Surrogate-model predictions for known or invented materials

HoCoB5O10 in P2_1/c, No. 14 by ML-HSE => electronic polarisability 15.1 Å³ per formula unit
PtNi(SeO3)2 in Cmc2_1, No. 36 by ML-r2SCAN+U and HSE06 => electronic polarisability 17.3 Å³ per formula unit